Rough figures, taken from calculations and perturbed at random.

Method: approximate r2SCAN+rVV10; property: work of separation (WoS); structure: tetragonal MoSi2(001)/orthorhombic Ni2Si(100); value: 4.4 J/m².
If approximate r2SCAN is used for F_O–Mg_Hf in ordered Hf0.5Zr0.5O2 (Pc, #7, ordered alloy phase), the resulting lowest calculated energy vs. the NN pair (charge -1, separation 3.55 Å) is 0.4 eV.
According to approximate r2SCAN+rVV10 with HSE06 band edges, the CBO (SiO2 − La4Ti3O12) for P3221 SiO2(10-10) on R-3 La4Ti3O12(0001) equals about 2.32 eV.
System: Bi in place of Ge or Si at the interface of Si0.75Ge0.25 on Si(001) (1.69×10¹⁴ per cm²) (remark: the alloy is an ordered stand-in); functional: approximate r2SCAN; E(Si site, 3rd atomic layer of Si) − E(main interface site): about 0.05 eV.
Our approximate HSE06 estimate of the complex binding energy (E_F at midgap, positive if bound) for Cl_O–V_O in cuprite Cu2O is about 0.68 eV.
The migration barrier within the (0 0 1) plane for F migration by the interstitial mechanism in BN (P63/mmc, hexagonal, charge -1), according to approximate r2SCAN, is about 0.0 eV.
